{"formula": "Ta12H32O22Ti2", "sg": "P-1", "xc": "ML-r2SCAN+rVV10", "predicted band-gap deformation potential dE_g/d ln V [eV]": 1.05}
{"formula": "CaInAlS4", "sg": "Cmcm", "xc": "ML-DFT-r2SCAN", "predicted band-gap deformation potential dE_g/d ln V [eV]": -1.89}
{"formula": "rhombohedral Al2(SeO4)3 (aluminum selenate)", "sg": "#148", "xc": "ML-DFT-r2SCAN", "predicted band-gap deformation potential dE_g/d ln V [eV]": -3.76}
{"formula": "Ba2CoO2Cl2", "sg": "I4/mmm", "xc": "ML-r2SCAN+U", "predicted band-gap deformation potential dE_g/d ln V [eV]": 0.90}
{"formula": "monoclinic NiFe3O(PO4)3", "sg": "#4", "xc": "ML-r2SCAN+U", "predicted band-gap deformation potential dE_g/d ln V [eV]": -1.08}
{"formula": "triclinic Si20H28Cd3N2O20", "sg": "#2", "xc": "ML-r2SCAN+rVV10", "predicted band-gap deformation potential dE_g/d ln V [eV]": 0.95}
{"formula": "BaAgScTe3", "sg": "Cmcm", "xc": "ML-r2SCAN+rVV10", "predicted band-gap deformation potential dE_g/d ln V [eV]": 1.87}
{"formula": "orthorhombic BaCuInS3", "sg": "#63", "xc": "ML-DFT-r2SCAN", "predicted band-gap deformation potential dE_g/d ln V [eV]": -4.26}
{"formula": "orthorhombic CsAu2Br3", "sg": "#63", "xc": "ML-r2SCAN+rVV10", "predicted band-gap deformation potential dE_g/d ln V [eV]": 2.15}
{"formula": "monoclinic MgN2", "sg": "#14", "xc": "ML-DFT-r2SCAN", "predicted band-gap deformation potential dE_g/d ln V [eV]": -0.02}
{"formula": "triclinic C16H8Cl2N2O2S2", "sg": "#2", "xc": "ML-r2SCAN+rVV10", "predicted band-gap deformation potential dE_g/d ln V [eV]": 1.42}
{"formula": "orthorhombic AuCoO3", "sg": "#51", "xc": "ML-r2SCAN+rVV10", "predicted band-gap deformation potential dE_g/d ln V [eV]": -0.25}
{"formula": "Ca6Mg2Bi3Sb3O20", "sg": "Cc", "xc": "ML-DFT-r2SCAN", "predicted band-gap deformation potential dE_g/d ln V [eV]": -0.07}
{"formula": "monoclinic CaPtCl6", "sg": "#7", "xc": "ML-r2SCAN+rVV10", "predicted band-gap deformation potential dE_g/d ln V [eV]": 0.97}
{"formula": "Al6O3N4", "sg": "P63/mmc", "xc": "ML-r2SCAN+U", "predicted band-gap deformation potential dE_g/d ln V [eV]": -4.67}
{"formula": "YVO3", "sg": "Iba2", "xc": "ML-r2SCAN+U", "predicted band-gap deformation potential dE_g/d ln V [eV]": 1.69}